A fitted model's guesses for possibly hypothetical materials (not calculations)

ML-r2SCAN+U, with HSE06's ε∞ run on iron aluminate in I-42d, no. 122 finished: static permittivity = 8
an ML model of the study of adsorption in HSE06 (starting from r2SCAN's structures) run on Rb5Ba3Mn11O30 in P-1, (01-1) surface finished: adsorption energy of CO by HSE06 = -0.5 eV
ML-r2SCAN+rVV10 run on glassy Hf0.96Al0.04O0.773N0.805 (remark: a learned potential made the glass) finished: Young's modulus = 168 GPa
ML-DFT-r2SCAN run on a-Al2O3 with a LaSn overlayer (remark: a learned potential made the glass) finished: unrelaxed work of separation = 2.1 J/m²